Crystal; Symmetry; Theory; Remark; Result
GaSb channel with an a-Mg0.8Al0.2O1.1 dielectric; -; ML-r²SCAN with hybrid band edges; "a learned potential made the glass; this method failed a lab check"; ΔEc (insulator relative to the semiconductor) 1.99 eV
ThTaC2(10-14) surface; R-3m, #166; ML-r²SCAN; -; surface formation energy 1.12 J/m²
a-Sc21.4Si11.1Mg6.8Ti3.4O36.1N21.2; -; an ML model of a learned potential; -; density 3.50 g/cc
SrMoO4(001) covered by Al(111); -; ML-r²SCAN+rVV10; this method failed a lab check; work of separation W_sep 0.73 J/m²
Ca4Ti2Al3Pt2Au; Pm, #6; ML-GGA-PBEsol; -; shear modulus G 32.1 GPa
Lu6PdI10; P-1, #2; ML-HSE; -; estimated bandgap 1.00 eV
BiGaO2; P21; ML-r²SCAN+rVV10; -; heat of formation -1.53 eV per atom
NbSb31O48; P1, #1; ML-r²SCAN and HSE06; -; static dielectric constant ε0 22.7